Learned estimates of DFT results:

With ML-r2SCAN meta-GGA, we obtain for the interface between AuZr and amorphous SiO2 (remark: a learned potential made the glass) a unrelaxed work of separation of 1.39 J/m².
With ML-r2SCAN meta-GGA, we obtain for Ga3W on amorphous Al2O3 (remark: a learned potential made the glass) a unrelaxed work of separation of 0.64 J/m².
Calculations on the interface between crystalline WTl and amorphous ZrO2 with ML-r2SCAN meta-GGA (remark: a learned potential made the glass) yield a unrelaxed work of separation of 1.04 J/m².
With ML-r2SCAN meta-GGA, we obtain for the interface between largely disordered BeIr and amorphous Al2O3 (remark: a learned potential made the glass) a unrelaxed work of separation of 2.69 J/m².
Calculations on the interface between Rh3Mg and amorphous HfO2, interfacial oxygen 4.5 nm⁻² with ML-r2SCAN meta-GGA (remark: a learned potential made the glass) yield a unrelaxed work of separation of 3.38 J/m².
Calculations on crystalline MoFeN2 on amorphous ZrO2 with ML-r2SCAN meta-GGA (remark: a learned potential made the glass) yield a unrelaxed work of separation of 2.11 J/m².
Calculations on the interface between ScHf and amorphous Al2O3 with ML-r2SCAN meta-GGA (remark: a learned potential made the glass) yield a unrelaxed work of separation of 4.17 J/m².
With ML-r2SCAN meta-GGA, we obtain for the interface between crystalline Hf3V and amorphous Al2O3 (remark: a learned potential made the glass) a unrelaxed work of separation of 4.21 J/m².
With ML-r2SCAN meta-GGA, we obtain for Pb3Sr on amorphous Al2O3 (remark: a learned potential made the glass) a unrelaxed work of separation of 1.20 J/m².
Calculations on the interface between Tc3Ir and amorphous HfO2 with ML-r2SCAN meta-GGA (remark: a learned potential made the glass) yield a unrelaxed work of separation of 2.52 J/m².
Calculations on the interface between Ag3Zn and amorphous SiO2 with ML-r2SCAN meta-GGA (remark: a learned potential made the glass) yield a unrelaxed work of separation of 0.17 J/m².
Calculations on crystalline WAlC2 on amorphous HfSiO4 with ML-r2SCAN meta-GGA (remark: a learned potential made the glass) yield a unrelaxed work of separation of 1.29 J/m².
With ML-r2SCAN meta-GGA, we obtain for the interface between V3Sr and amorphous SiO2 (remark: a learned potential made the glass) a unrelaxed work of separation of 2.35 J/m².
Calculations on the interface between Ir3Pb and amorphous HfO2 with ML-r2SCAN meta-GGA (remark: a learned potential made the glass) yield a unrelaxed work of separation of 0.41 J/m².
Calculations on the interface between crystalline Mo3TiC4 and amorphous HfO2 with ML-r2SCAN meta-GGA (remark: a learned potential made the glass) yield a unrelaxed work of separation of 1.34 J/m².
Calculations on HfSi on amorphous SiO2 with ML-r2SCAN meta-GGA (remark: a learned potential made the glass) yield a unrelaxed work of separation of 1.39 J/m².